Rough figures, taken from calculations and perturbed at random

According to approximate HSE06, Ta in interstitial configuration with charge +5 in GeO2 (P3121) (α-quartz) (remark: r2SCAN's barrier changed by +0.38 eV from the smaller supercell to the larger, so it may not be converged in the cell's size) has a hopping barrier for long-range diffusion (in all three dimensions) of 2 eV.
At the approximate HSE06 level, F_int with charge +1 in wurtzite BeO (remark: At the highest saddle the closed shell isn't the lowest electronic state) shows an activation energy for migration (in all three dimensions) of 3.14 eV.
At the approximate HSE06 level, B migration by the interstitial mechanism in SiC (P63mc) (4H, charge +1) shows a rate-limiting migration barrier (within the (0 0 1) plane) of 0.59 eV.